Estimates for ideal, clean interfaces

Task: estimate the surrogate r²SCAN+rVV10 result for a film of hexagonal samarium (0001) on cubic lead selenide (111) (remark: this method failed a lab check: work of separation).
Answer: separation work 1.89 J/m2

Q: What does surrogate r²SCAN+rVV10 give for Fm-3m ScSe(100) on I-42m Cu2CdGeTe4(103) (remark: this method failed a lab check: work of separation)?
A: The separation work is 0.95 J/m2.

Task: estimate the surrogate r²SCAN+rVV10 result for a film of cubic MgAg (111) on cubic silicon (100) (remark: this method failed a lab check: work of separation).
Answer: separation work 1.98 J/m2

Task: estimate the surrogate r²SCAN+rVV10 result for a film of cubic YbIn (100) on cubic lithium chloride (100) (remark: this method failed a lab check: work of separation).
Answer: separation work 0.58 J/m2

Task: estimate the surrogate r²SCAN+rVV10 result for a film of hexagonal nickel arsenide (101̄0) on cubic barium stannate (110) (remark: this method failed a lab check: work of separation).
Answer: separation work 1.07 J/m2

Task: estimate the surrogate r²SCAN+rVV10 result for a film of hexagonal cadmium (0001) on hexagonal barium aluminate (0001) (remark: this method failed a lab check: work of separation).
Answer: separation work 0.67 J/m2

Q: What does surrogate r²SCAN+rVV10 give for a film of cubic Cu₃VS₄ (100) on tetragonal CaGeN₂ (001)?
A: The separation work is 1.16 J/m2.

Q: What does surrogate r²SCAN+rVV10 give for a film of cubic vanadium (110) on tetragonal Ti₅Te₄ (100)?
A: The separation work is 1.6 J/m2.

Task: estimate the surrogate r²SCAN+rVV10 result for a film of tetragonal BST50 (110) [perovskite (100)] on orthorhombic strontium zirconate (101).
Answer: separation work 3.01 J/m2

Q: What does surrogate r²SCAN+rVV10 give for a film of monoclinic Ti₈Se₃ (201̄) on hexagonal LiPd (101̄0)?
A: The separation work is 3.82 J/m2.

Q: What does surrogate r²SCAN+rVV10 give for Fm-3m Pt(111) on I4/mcm Mo5Ge3(110)?
A: The separation work is 4.7 J/m2.

Q: What does surrogate r²SCAN+rVV10 give for a film of tetragonal titanium diantimonide (101) on tetragonal V₃S (110)?
A: The separation work is 2.3 J/m2.

Task: estimate the surrogate r²SCAN+rVV10 result for osmium (0001)/rock salt-type zirconium nitride (110) (remark: this method has passed no lab check, and failed one on pairs that react).
Answer: ideal work of separation (W_sep) 3.81 J/m2

Task: estimate the surrogate r²SCAN+rVV10 result for Ti(0001) on NaTaO3(010) (orthorhombic perovskite structure) (remark: this method failed a lab check: a work of adhesion's change between two substrates).
Answer: ideal work of separation (W_sep) 1.43 J/m2

Q: What does surrogate r²SCAN+rVV10 give for a film of orthorhombic dinickel silicide (101) on cubic silver (110)?
A: The separation work is 2.47 J/m2.

Task: estimate the surrogate r²SCAN+rVV10 result for R-3c Ga2O3(10-11) on I-42d SiO2(001).
Answer: separation work 1.89 J/m2

Q: What does surrogate r²SCAN+rVV10 give for a film of cubic cesium auride (110) on cubic carbon (111)?
A: The separation work is 0.8 J/m2.

Q: What does surrogate r²SCAN+rVV10 give for Fd-3m HfW2(100) on Fm-3m BaF2(111) (remark: this method failed a lab check: work of separation)?
A: The separation work is 1.16 J/m2.

Task: estimate the surrogate r²SCAN+rVV10 result for Pm-3m MgPd(100) on Pm-3m Ni3Si(100).
Answer: separation work 3.43 J/m2

Q: What does surrogate r²SCAN+rVV10 give for a film of cubic PaIr₃ (110) on cubic zinc aluminate (110) (remark: this method failed a lab check: work of separation)?
A: The separation work is 2.2 J/m2.

Task: estimate the surrogate r²SCAN+rVV10 result for I4/mmm TiH2(101) on Pm-3m SrZrO3(100) (remark: this method failed a lab check: work of separation).
Answer: separation work 1.16 J/m2

Task: estimate the surrogate r²SCAN+rVV10 result for a film of cubic PrMg (100) on cubic niobium-tin (111).
Answer: separation work 2.6 J/m2

Q: What does surrogate r²SCAN+rVV10 give for a film of cubic iron (100) on rhombohedral PtCoO₂ (011̄2)?
A: The separation work is 3.23 J/m2.

Task: estimate the surrogate r²SCAN+rVV10 result for a film of tetragonal Cu₂HgGeS₄ (103) on tetragonal silver zinc tin sulfide (103).
Answer: separation work 0.96 J/m2

Q: What does surrogate r²SCAN+rVV10 give for a film of cubic HoNiSb (110) on cubic calcium pyroniobate (110)?
A: The separation work is 0.98 J/m2.

Task: estimate the surrogate r²SCAN+rVV10 result for a film of tetragonal dimolybdenum nitride (100) on hexagonal Ti₂AlN (0001).
Answer: separation work 4.75 J/m2

Task: estimate the surrogate r²SCAN+rVV10 result for a film of cubic argon (110) on rhombohedral RbTmO₂ (101̄4).
Answer: separation work 0.13 J/m2

Task: estimate the surrogate r²SCAN+rVV10 result for a film of hexagonal magnesium diboride (0001) on cubic YRh₂ (111).
Answer: separation work 5.19 J/m2

Q: What does surrogate r²SCAN+rVV10 give for a film of monoclinic cobalt monogermanide (110) on rhombohedral PtCoO₂ (011̄2)?
A: The separation work is 2.47 J/m2.

Q: What does surrogate r²SCAN+rVV10 give for palladium (111)/Fe2P-type palladium silicide (112̄1) (remark: this method has passed no lab check, and failed one on pairs that react)?
A: The ideal work of separation (W_sep) is 3.85 J/m2.

Q: What does surrogate r²SCAN+rVV10 give for a film of trigonal MgAl₂C₂ (101̄1) on tetragonal barium trisulfide (100)?
A: The separation work is 1.05 J/m2.

Task: estimate the surrogate r²SCAN+rVV10 result for a film of cubic aluminum (111) on cubic cesium hexachloroplatinate (100) (remark: this method failed a lab check: work of separation).
Answer: separation work 0.21 J/m2